Machine-learning estimates for materials that may not exist

With ML-DFT (r2SCAN), we obtain for CaMgP [P6_3mc] a ρλ along the worst axis of 127 ×10⁻¹⁶ Ω m².

Calculations on Na4Sc2Ir6O17 [C2/m] with ML-DFT (r2SCAN) yield a ρλ along the worst axis of 395 ×10⁻¹⁶ Ω m².

Calculations on Hf2InSi3 [Amm2] with ML-DFT (r2SCAN) yield a ρλ along the worst axis of 38 ×10⁻¹⁶ Ω m².

Calculations on Au2YSnSe4 [I-4] with ML-r2SCAN+rVV10 yield a ρλ along the worst axis of 123 ×10⁻¹⁶ Ω m².

With ML-DFT (r2SCAN), we obtain for YAuGe [Imm2] a ρλ along the worst axis of 47 ×10⁻¹⁶ Ω m².

Calculations on Y4PdAl3 [P4/mmm] with ML-DFT (r2SCAN) yield a ρλ along the worst axis of 38 ×10⁻¹⁶ Ω m².

Calculations on Fe12PdSn3 [Pmmm] with ML-DFT (r2SCAN) yield a ρλ along the worst axis of 16 ×10⁻¹⁶ Ω m².

With ML-DFT (r2SCAN), we obtain for YbPdRh [P4/nmm] a ρλ along the worst axis of 22 ×10⁻¹⁶ Ω m².